Values estimated by a neural network for possibly hypothetical materials (not calculations).

AgCuGeS3 [#9] | ML-r2SCAN+rVV10 | bulk modulus B_0 74 GPa
C4Cr4Sr [#87] | ML-r²SCAN | G 95 GPa
Ni4SnSr2Te3 [#115] | ML-r²SCAN | E_f -0.6 eV atom⁻¹
Al2GaSc8 [#71] | ML-r²SCAN | predicted bandgap energy 0.0 eV
Bi2Ir3SrTh [#111] | ML-r2SCAN+rVV10 | G 37 GPa
AsIn5P4 [#36], point defect V_{As}, in the growth environment that most promotes this defect | ML-r2SCAN+rVV10 with HSE06 band edges (remark: further charges may be stable) | E_form (E_F at midgap) 1.9 eV
Be2In3Lu [#191] | ML-r²SCAN | bulk modulus B_0 75 GPa
La4PtAgAu2 [R-3m], (11-26) surface | ML-r²SCAN | E_surf 0.9 J m⁻²
B10CoFe3Mn3Zr2 [#5], (001) slab | ML-r²SCAN | E_surf 2.4 J m⁻²
rutile-type SiO2(100)–K(110) interface | ML-r2SCAN+rVV10 with HSE06 band edges | electron Schottky barrier 0.9 eV
Ca7F20Mg3 [#10] | ML-HSE | predicted bandgap energy 9.2 eV
MoIr on c-BN(001) | ML-r2SCAN with HSE06 band edges (remark: this method failed a lab check) | electron Schottky barrier 3.6 eV
Be9Mg2Te9 [#156], temperature: 300 | ML-r²SCAN | mean κ_lat at 300 K with no phonon–isotope scattering (r2SCAN phonon BTE) 19 W m⁻¹ K⁻¹
Si0.69La0.31OxNy glass (N/(N+O) = 0.22) | ML-r²SCAN (remark: a learned potential made the glass) | predicted band gap (tail states included) 3.5 eV
BaNi3Ga2 [P6/mmm] | ML-r2SCAN+rVV10, quasi-harmonic to first order | r2SCAN-calculated average linear thermal expansivity at T = 300 K 14 ×10⁻⁶ K⁻¹
LiIr3O8 [P21/c] | ML-r²SCAN | G 86 GPa